Estimated by a model fitted to DFT

Compound	Method	Remark	Work of separation [J/m²]
ThN(111) [Fm$\bar{3}$m]/Zn(0001) [P6$_{3}$/mmc] interface	estimated r2SCAN+rVV10	-	2.32
LaYO$_{3}$(110) [Pnma]/InSe(0001) [P6$_{3}$/mmc] interface	estimated r2SCAN+rVV10	-	0.29
ThIr$_{5}$(10$\bar{1}$0) [P6/mmm]/Li$_{2}$CN$_{2}$(101) [I4/mmm] interface	estimated r2SCAN+rVV10	this method failed a lab check: work of separation	0.91
HfB$_{2}$(10$\bar{1}$1) [P6/mmm]/BAs(111)A [F$\bar{4}$3m] interface	estimated r2SCAN+rVV10	this method failed a lab check: work of separation	2.71
P63mc ZnS(10-10) [4H polytype] on P-3m1 MgCl2(0001)	estimated r2SCAN+rVV10	-	0.17
Cu(100) [Fm$\bar{3}$m]/YNi$_{2}$(111) [Fd$\bar{3}$m] interface	estimated r2SCAN+rVV10	-	3.04
ThCl$_{4}$(001) [I4$_{1}$/amd]/LiAlSi(100) [F$\bar{4}$3m] interface	estimated r2SCAN+rVV10	-	0.87
P213 CoSi(100) on P42/mnm IrO2(100)	estimated r2SCAN+rVV10	-	2.92
Pb3O4(110)/Rb2PtCl6(111) junction	estimated r2SCAN+rVV10	-	0.31
Zr$_{3}$O(10$\bar{1}$1) [R$\bar{3}$c]/CaSnO$_{3}$(10$\bar{1}$4) [R$\bar{3}$] interface	estimated r2SCAN+rVV10	this method failed a lab check: work of separation	3.16
Pm-3m Sc3InN(110) on Cmcm FeAl6(001)	estimated r2SCAN+rVV10	-	2.42
HfMo$_{2}$(110) [Fd$\bar{3}$m]/ZrSi$_{2}$(010) [Cmcm] interface	estimated r2SCAN+rVV10	-	4.45